# A fitted model's guesses for materials that may not exist (not first-principles results)

## GeNb<sub>2</sub>S<sub>6</sub> (C2/m, #12)
ML-r²SCAN+rVV10 results
lattice vibrational free energy at 600 K: -107 meV/atom

## HF (P21)
ML-DFT (r2SCAN) results
lattice vibrational free energy at 600 K: 58 meV/atom

## Hf<sub>2</sub>Li<sub>6</sub>O<sub>7</sub> (C2/c, #15)
ML-DFT (r2SCAN) results
lattice vibrational free energy at 600 K: -32 meV/atom

## CaF<sub>18</sub>Ni<sub>2</sub>Pb<sub>2</sub>Si<sub>2</sub> (P-1, #2)
ML-DFT (r2SCAN) results
lattice vibrational free energy at 600 K: -77 meV/atom

## F<sub>5</sub>FeRb<sub>2</sub> (C2/m, #12)
ML-r²SCAN+U results
lattice vibrational free energy at 600 K: -136 meV/atom

## Er3Si6N11 (P4bm)
ML-DFT (r2SCAN) results
lattice vibrational free energy at 600 K: 12 meV/atom

## HfO<sub>5</sub>W (Cc, #9)
ML-DFT (r2SCAN) results
lattice vibrational free energy at 600 K: -48 meV/atom

## O<sub>3</sub>ScSi (P-31m, #162)
ML-DFT (r2SCAN) results
lattice vibrational free energy at 600 K: 3 meV/atom

## Rh<sub>5</sub>Sr (P6/mmm, #191)
ML-DFT (r2SCAN) results
lattice vibrational free energy at 600 K: -182 meV/atom

## Cu<sub>6</sub>Fe<sub>2</sub>S<sub>12</sub>Si<sub>3</sub>Zn (I-4, #82)
ML-r²SCAN+rVV10 results
lattice vibrational free energy at 600 K: -113 meV/atom

## LaNi<sub>4</sub>Si (Cmmm, #65)
ML-DFT (r2SCAN) results
lattice vibrational free energy at 600 K: -140 meV/atom

## RbBr (Fm-3m)
ML-r²SCAN+rVV10 results
lattice vibrational free energy at 600 K: -281 meV/atom